Q: What does ML-DFT (r2SCAN) give for the crystalline Zr/Al2O3 interface, with 7 interfacial O atoms per nm² (remark: a learned potential made the glass)?
A: The unrelaxed work of separation is 2.4 J/m².